- melt-quenched amorphous Al0.59Sc0.31Ge0.1O1.55: ML-DFT (r2SCAN) (remark: a learned potential made the glass) formation energy -3.2 eV/atom
- melt-quenched amorphous TiSiOxNy (Ti:Si = 68:32, O:N = 72:28): ML-DFT (r2SCAN) (remark: a learned potential made the glass) formation energy -2.3 eV/atom